Throughout this document, values are a machine-learned model's estimates of what the named functional would produce, not calculations or measurements. Some random noise has been added.

The surrogate r2SCAN value of the interfacial work of separation (both surfaces relaxed, impurity retained by the one that binds it more strongly) for the In(101)/TiSi-ended Ti5Si3(10-11) (Mn5Si3 structure) interface after the addition of an amount of Mg equivalent to 0.83 ML (remark: not checked against measurements) is about 1.36 J/m2.
When the interface between Mg(0001) and LaB6(111) (calcium hexaboride structure) containing an amount of S equivalent to 0.69 ML (remark: not checked against measurements) is treated with surrogate r2SCAN, the separation energy per unit area (after relaxation, impurity kept on the side that minimizes the energy) is 0.21 J/m2.
Turning to a layer of NiAl(110) on a substrate of FeB-type ZrSi(111) with Mn at 13.0 atoms per nm² sandwiched between them (remark: not checked against measurements), the surrogate r2SCAN film-substrate work of separation (including relaxation, with the impurity remaining on the surface where it is more stable) amounts to 3.4 J/m².
We report the surrogate r2SCAN separation energy per unit area (after relaxation, impurity kept on the side that minimizes the energy) for the TiN(001)/Ti-ended Ti3AlC2(0001) (312 MAX structure) stack with 2.1 B atoms per square nanometre between the layers (remark: not checked against measurements) as 2.5 J/m2.
Our surrogate r2SCAN+rVV10 estimate of the relaxed work of separation (impurity left on the energetically preferred surface) for Cu(001)/V2O5(001) (shcherbinaite structure) with N at an areal density of 9.0 nm^-2 between film and substrate (remark: this method failed a lab check: a work of adhesion's change between two substrates) is about 0.4 J/m2.
Surrogate r2SCAN puts the film-substrate work of separation (including relaxation, with the impurity remaining on the surface where it is more stable) for an overlayer of Pt(111) on YOF(0001) (rhombohedral oxyfluoride structure) with B at 0.85 monolayer coverage at the buried interface (remark: not checked against measurements) at about 0.3 J/m².
Density functional theory with surrogate r2SCAN puts the relaxed adhesion energy (work per area to split the interface, minimized over which surface keeps the impurity) for a layer of RuAl(110) on a substrate of MoC(10-10) (tungsten carbide structure) with 1.2e15 atoms/cm² of B sandwiched between them (remark: not checked against measurements) at 3.1 J/m².
If surrogate r2SCAN is used for a layer of Cd(0001) on a substrate of B-ended aluminium diboride-type NbB2(0001) with 8.6 atoms of H per square nanometre sandwiched between them (remark: not checked against measurements), the resulting work of separation (relaxed separated slabs minus the joined interface, per unit area, with the impurity on its preferred side) is 0.1 J/m2.
For a system consisting of Al(111) deposited over 1.1e15 S atoms per square centimetre on HfO2(101) (tetragonal zirconia structure) (remark: this method failed a lab check: a work of adhesion's change between two substrates), the surrogate r2SCAN+rVV10 relaxed separation energy per unit area is 1.0 J/m2.
The short answer is that the surrogate r2SCAN relaxed separation work for Pt3Sn(111) on O-ended delafossite-type PdCoO2(0001) with C at an areal density of 3.4 nm^-2 trapped beneath the film (remark: not checked against measurements) is about 1.5 J/m2.
